Compound  Space group  Case  Method  Remark  Result
Cs₁₆CuHg₇F₃₂  Pmmm  (001) surface plane  ML-r2SCAN  -  surface energy 0.20 J/m^2
iridium-boron metallic glass (68 at.% Ir and 32 at.% B)  -  -  ML-r2SCAN  a learned potential made the glass  formation energy relative to the pure elements -0.11 eV/atom
KTl₂ScCl₆  R-3  -  ML-r2SCAN+rVV10  -  hole effective mass 2.84 mₑ
CsBaYWO6  F-43m  neutral O vacancy, O-rich  ML-HSE06  -  E_form 5.97 eV
RhTaMoO₇  P6₃mc  Ta vacancy  ML-DD-RSH-CAM  further charges may be stable  (0/-) CTL above the VBM 1.93 eV
amorphous germanium-antimony-tellurium (19 at.% Ge, 46 at.% Sb and 35 at.% Te)  -  -  ML-r2SCAN+rVV10  a learned potential made the glass  formation energy relative to the pure elements 0.08 eV/atom
W(110)–PbWO₄(001) (scheelite type) interface  -  -  ML-r2SCAN+rVV10  this method failed a lab check  ideal work of separation (W_sep) 1.45 J/m^2
MgCd₇S₈  F-43m  (110) surface plane, from the bulk band edges  ML-r2SCAN+rVV10  -  ionization energy 6.42 eV
Li2ZnBr4  Pnma  Li and Zn on each other's sites, charge: 0  ML-r2SCAN  -  site-exchange energy for two neighboring atoms 0.67 eV
CoIO₄  I4₁/a  -  ML-HSE06  -  predicted bandgap energy 3.27 eV
Al₈Cr₃FeO₁₈  C2/m  -  ML-r2SCAN+U  -  ΔEf -2.99 eV/atom
NbPtSi/3C-SiC(001)  -  -  ML-r2SCAN  -  areal energy density of the interface 1.83 J/m^2
Li₂HgSiSe₄  P2₁  (001) surface plane, from the bulk band edges  ML-HSE06  -  ionization energy 6.26 eV
Zn  I4/mmm  dilute S solute  ML-r2SCAN  -  solution energy E_sol (elemental solute reference) 0.60 eV
BaO  P63/mmc  Li on Ba's site, in the growth that favours it most  ML-r2SCAN with HSE06 band edges  further charges may be stable  defect formation energy with EF halfway between the VBM and CBM 0.48 eV
ScGe/Si(111), with Pt segregation  -  -  ML-r2SCAN  -  areal energy density of the interface -0.09 J/m^2
Zn(0001)–LiNbO₃(11−20) (lithium niobate type) interface  -  -  ML-r2SCAN+rVV10 with HSE06 band edges  -  n-SBH 0.55 eV
Al0.5625Ga0.4375Sb/Zn0.9375Mg0.0625Te on AlSb(001)  -  -  ML-HSE06 with spin–orbit coupling  this method failed a lab check  CBO (Zn₀.₉₃₇₅Mg₀.₀₆₂₅Te − Al₀.₅₆₂₅Ga₀.₄₃₇₅Sb) 0.14 eV
Cr₂P  Fddd  P and Cr on each other's sites, charge: 0  ML-r2SCAN  -  site-exchange energy for two neighboring atoms 3.48 eV
Nb₃Si(100) grown on Zr₃GeO₈(001)  -  -  ML-r2SCAN+rVV10  this method failed a lab check  separation work 2.57 J/m^2
Na(110)–Sc₂Si₂O₇(111) (thortveitite type) interface  -  -  ML-r2SCAN+rVV10 with HSE06 band edges  -  n-SBH 1.12 eV
Ti4AgIr4Au  Pmm2  -  ML-r2SCAN  -  average linear thermal expansion coefficient at 300 K 8.8 ×10⁻⁶ K⁻¹
LiMnPO₄  Cmcm  -  ML-HSE06  -  predicted bandgap energy 5.35 eV
NaBiCl₆·3H₂O  P6₃mc  -  ML-r2SCAN and r2SCAN+rVV10  -  total (electronic + ionic) dielectric constant 8.2